Properties predicted by machine learning for possibly hypothetical materials (not first-principles results):

crystal & space group & system & functional & average surface stress (f$_{xx}$ + f$_{yy}$)/2 (positive in tension) [N/m] \\
\hline
Ba8Al10O5(BO3)12 & P-1 & (10-1) surface & ML-r²SCAN & 0.39 \\
monoclinic LaNbTeO6 & No. 15 & (011) face & ML-r2SCAN+U & 0.32 \\